# Estimates from a network trained on simulations for real and hypothetical materials

We ran ML-r2SCAN+rVV10 on amorphous B24S27Te49 (remark: a learned potential made the glass) and found that its formation energy E_f is -0.17 eV per atom.
When Hf–La–Al–O–N glass (14.5 at.% Hf, 13.7 at.% La, 9.9 at.% Al, 57 at.% O and 5 at.% N) is calculated with ML-r2SCAN+rVV10 (remark: a learned potential made the glass), the formation energy E_f is -3.46 eV per atom.
When amorphous Ge68N32 at 2.550 g/cm³ is calculated with ML-r2SCAN+rVV10 (remark: a learned potential made the glass), the formation energy E_f is 0.05 eV per atom.
When Hf24.3Ti5.3Zr3.7O66.7 glass is calculated with ML-r2SCAN+rVV10 (remark: a learned potential made the glass), the formation energy E_f is -3.66 eV per atom.